Machine-learning estimates, not calculations

When P6_3/mmc Ti2AlN(0001) on a P6_3/mmc MnTe(10-10) substrate is calculated with surrogate r2SCAN+rVV10 (remark: this method failed a lab check: work of separation), the work of separation is 2.29 J/m².

When P63/mmc Hf2S(10-12) on Fm-3m ZrN(100) is calculated with surrogate r2SCAN+rVV10, the work of separation is 3.11 J/m².

We ran surrogate r2SCAN+rVV10 on Ccce AuSn4(010) on an I4_1/amd TbAsO4(110) substrate (remark: this method failed a lab check: work of separation) and found that its work of separation is 0.44 J/m².

We ran surrogate r2SCAN+rVV10 on P6/mmm MgB2(10-11) on Pm-3m LaZn(110) and found that its work of separation is 2.21 J/m².

When P4_132 Mo3Al2C(110) on a R-3m SrZrN2(10-14) substrate is calculated with surrogate r2SCAN+rVV10 (remark: this method failed a lab check: work of separation), the work of separation is 1.88 J/m².

When I4/m Ti4O5(001) on an I4/m Nb4N5(001) substrate is calculated with surrogate r2SCAN+rVV10, the work of separation is 3.8 J/m².

We ran surrogate r2SCAN+rVV10 on Cmcm FeAl6(001) on a P6/mmm YGa2(11-20) substrate and found that its work of separation is 2.39 J/m².

We ran surrogate r2SCAN+rVV10 on P63/mcm Ti5Si3(0001) on Fd-3m ZrW2(100) and found that its work of separation is 4.7 J/m².

When the Pt(001)/PbO(001) (litharge structure) interface is calculated with surrogate r2SCAN+rVV10 (remark: this method failed a lab check: a work of adhesion's change between two substrates), the work of separation is 1.42 J/m².

When Fd-3m YPt2(110) on an Ia-3 Y2O3(110) substrate is calculated with surrogate r2SCAN+rVV10 (remark: this method failed a lab check: work of separation), the work of separation is 1.84 J/m².

When P63/mmc Cd(0001) on F-43m CuI(110) is calculated with surrogate r2SCAN+rVV10 (remark: this method failed a lab check: work of separation), the work of separation is 0.42 J/m².

We ran surrogate r2SCAN+rVV10 on Fm-3m ThGe(100) on Fm-3m CoO(100) (remark: this method failed a lab check: work of separation) and found that its work of separation is 1.28 J/m².

We ran surrogate r2SCAN+rVV10 on Fm-3m Cs2ZrCl6(110) on a P2_1/m HfS3(001) substrate and found that its work of separation is 0.17 J/m².

We ran surrogate r2SCAN+rVV10 on Cmcm YSi(010) on a P2_1/m ZrS3(001) substrate (remark: this method failed a lab check: work of separation) and found that its work of separation is 1.78 J/m².

When Fm-3m Th(111) on a Pm-3n Mo3Ga(111) substrate is calculated with surrogate r2SCAN+rVV10, the work of separation is 3.79 J/m².

We ran surrogate r2SCAN+rVV10 on Fd-3m Bi2Ru2O7(111) on a R-3m Bi2GeTe4(0001) substrate (remark: this method failed a lab check: work of separation) and found that its work of separation is 0.55 J/m².